Surrogate-model predictions

Compound, Symmetry, Case, Theory, Result
rhombohedral LaAlO3, R-3c, Sn on La's site next to Ti on La's site, ML-predicted HSE06, binding energy (positive if they attract) (Sn_La(-1) + Ti_La(0) → Sn_La–Ti_La(-1)) 0.31 eV
m-HfO2, -, manganese replacing hafnium adjacent to silver replacing hafnium, ML-estimated HSE06, binding energy (positive if they attract) (Fermi level at mid-gap) -0.33 eV